Surrogate-model predictions

TiC(100) on top of SrGa$_{4}$(112) / ML-estimated r2SCAN+rVV10 / work of separation W$_{sep}$ 1.8 J/m^2
AgInSe$_{2}$(101) on top of Ba$_{2}$ZrO$_{4}$(110) / ML-estimated r2SCAN+rVV10 / work of separation W$_{sep}$ 1.11 J/m^2
HoRh(110) on top of Au(100) / ML-estimated r2SCAN+rVV10 / work of separation W$_{sep}$ 2.94 J/m^2
Ta$_{2}$N(0001) on top of WC(10$\bar{1}$0) / ML-estimated r2SCAN+rVV10 / work of separation W$_{sep}$ 6.36 J/m^2
HfIr$_{3}$(100) on top of Pd$_{4}$Se(001) / ML-estimated r2SCAN+rVV10 / work of separation W$_{sep}$ 4.7 J/m^2
NiGe(101) on top of Ru$_{5}$Si$_{3}$(100) / ML-estimated r2SCAN+rVV10 / work of separation W$_{sep}$ 3.91 J/m^2
TmN(100) on top of ScN(100) / ML-estimated r2SCAN+rVV10 / work of separation W$_{sep}$ 0.87 J/m^2
BaCu$_{2}$O$_{2}$(100) on top of MgAl$_{2}$O$_{4}$(111) / ML-estimated r2SCAN+rVV10 / work of separation W$_{sep}$ 2.73 J/m^2
V$_{3}$Ge(110) on top of PdS(101) / ML-estimated r2SCAN+rVV10 (remark: this method failed a lab check: work of separation) / work of separation W$_{sep}$ 4.72 J/m^2
SbI$_{3}$(0001) on top of RbLuSe$_{2}$(0001) / ML-estimated r2SCAN+rVV10 / work of separation W$_{sep}$ 0.31 J/m^2
delafossite-structured PtCoO$_{2}$(01$\bar{1}$2) covered by K(110) / ML-estimated r2SCAN+rVV10 (remark: this method has passed no lab check, and failed one on pairs that react) / work of separation W$_{sep}$ 1.22 J/m^2
tetragonal YSi$_{2}$(001) on top of NdCd(111) / ML-estimated r2SCAN+rVV10 / work of separation W$_{sep}$ 2.15 J/m^2
cubic C(110) on top of rhombohedral Al$_{2}$O$_{3}$(01$\bar{1}$2) / ML-estimated r2SCAN+rVV10 / work of separation W$_{sep}$ 1.15 J/m^2
RhTe(10$\bar{1}$0) on top of WSi$_{2}$(001) / ML-estimated r2SCAN+rVV10 / work of separation W$_{sep}$ 1.76 J/m^2
P42/mnm TiO2(101) on P-3m1 MgO2H2(0001) / ML-estimated r2SCAN+rVV10 / work of separation W$_{sep}$ 0.45 J/m^2
Pd-terminated delafossite-structured PdCoO$_{2}$(0001) covered by La(001) / ML-estimated r2SCAN+rVV10 (remark: this method has passed no lab check, and failed one on pairs that react) / work of separation W$_{sep}$ 4.42 J/m^2
anti-ThCr2Si2-type Gd2BiO2(101) grown on tetragonal Cu2ZnGeS4(001) / ML-estimated r2SCAN+rVV10 (remark: this method failed a lab check: work of separation) / work of separation W$_{sep}$ 0.97 J/m^2
ScAl$_{3}$(100) on top of TaC(100) / ML-estimated r2SCAN+rVV10 / work of separation W$_{sep}$ 1.89 J/m^2
YB$_{2}$(10$\bar{1}$0) on top of LiBr(110) / ML-estimated r2SCAN+rVV10 (remark: this method failed a lab check: work of separation) / work of separation W$_{sep}$ 0.71 J/m^2
Pb(111) on top of YGe$_{3}$(001) / ML-estimated r2SCAN+rVV10 / work of separation W$_{sep}$ 1.15 J/m^2
Li(110) on top of CuScO$_{2}$(10$\bar{1}$0) / ML-estimated r2SCAN+rVV10 (remark: this method failed a lab check: work of separation) / work of separation W$_{sep}$ 1.18 J/m^2
Ir$_{3}$Ge$_{7}$(110) on top of Al(100) / ML-estimated r2SCAN+rVV10 / work of separation W$_{sep}$ 2.38 J/m^2
Cr(100) on top of LiF(100) / ML-estimated r2SCAN+rVV10 (remark: this method failed a lab check: work of separation) / work of separation W$_{sep}$ 0.77 J/m^2
Bi$_{2}$Ru$_{2}$O$_{7}$(100) on top of cubic ZnS(110) / ML-estimated r2SCAN+rVV10 (remark: this method failed a lab check: work of separation) / work of separation W$_{sep}$ 0.85 J/m^2
Ir$_{2}$Si(010) on top of HfSi$_{2}$(010) / ML-estimated r2SCAN+rVV10 / work of separation W$_{sep}$ 4.76 J/m^2
YB$_{2}$(10$\bar{1}$0) on top of K$_{3}$P(10$\bar{1}$0) / ML-estimated r2SCAN+rVV10 (remark: this method failed a lab check: work of separation) / work of separation W$_{sep}$ 0.96 J/m^2
TaRu(101) on top of CaCrO$_{4}$(100) / ML-estimated r2SCAN+rVV10 (remark: this method failed a lab check: work of separation) / work of separation W$_{sep}$ 2.7 J/m^2
tetragonal WSi2(101)/rhombohedral LiCoO2(0001) interface / ML-estimated r2SCAN+rVV10 (remark: this method failed a lab check: work of separation) / work of separation W$_{sep}$ 0.82 J/m^2
BaF$_{2}$(111) on top of Ag$_{2}$SO$_{4}$(001) / ML-estimated r2SCAN+rVV10 / work of separation W$_{sep}$ 0.62 J/m^2
Pnma TiSi(210) on I4/mcm Ta2Si(101) / ML-estimated r2SCAN+rVV10 / work of separation W$_{sep}$ 3.52 J/m^2
ErMg(100) on top of SrRuO$_{3}$(010) / ML-estimated r2SCAN+rVV10 / work of separation W$_{sep}$ 5.31 J/m^2
TiN(100) on top of AgBr(110) / ML-estimated r2SCAN+rVV10 (remark: this method failed a lab check: work of separation) / work of separation W$_{sep}$ 0.78 J/m^2